# Values estimated by a neural network for real and hypothetical materials

Ni2HfSb in P63/mmc / ML-r2SCAN+rVV10 / shear modulus μ 73 GPa
CoSiO3 in R-3c, rhombohedral / ML-r2SCAN+rVV10 / shear modulus μ 96 GPa
intermetallic Co2Cu3Au in Fd-3m, cubic / ML-r2SCAN meta-GGA / shear modulus μ 55 GPa
Hg3Se2S in Cc, monoclinic / ML-r2SCAN+rVV10 / shear modulus μ 13.1 GPa